Machine-learning estimates, not calculations

1. rhombohedral CuGaO2(01-12) on top of cubic Ca3SnO(110): ML-estimated r2SCAN+rVV10 work of separation 1.09 J/m²
2. orthorhombic SiS2(010) on top of tetragonal BaWO4(001): ML-estimated r2SCAN+rVV10 work of separation 0.35 J/m²